Estimates, from a fitted model

Table. ML-estimated thermal conductivity [W/(m K)].
YSbTe2O | 1.3
TiBa4SiO4 | 1.0
Cu0.94Ni0.06Si | 36
CuGeSe2 | 3.1
RbLuW2O8 | 2.7
CoAlHf | 12
GaAgSeO | 1.1
YNiSeO | 3.8
K3BTe3 | 0.9
PdSe2O6 | 4.2
NaCsTe (No. 62) | 0.67
InP0.6Sb0.4 | 6.9
Si0.53Ge0.47 | 100
HgSe0.27S0.73 | 0.80
Nd0.05Yb0.95VO4 | 4.0
K0.05Na0.95F | 10
SnCrTe3 | 1.2
Ba2Al2O5 | 2.4
KLuOs2O8 | 2.8
RbGdTe2O8 | 2.7
Ca3ScB9O18 | 4.7
PbBr4 | 0.55
YPdS3 | 3.9
Mg2Ge0.9Si0.1 | 4.3
SnSb2Cd | 3.4
Gd2.94Mg0.06Fe5O12 | 4.5
Ca0.51Sr0.49F2 | 4.4
WNiDyLiO6 | 2.5
Ba1.35La0.001F1.65 | 9
I3Na2Rb | 0.9
As2Mo2S7 | 6.0
Ca10Mg2SiSn5 | 1.0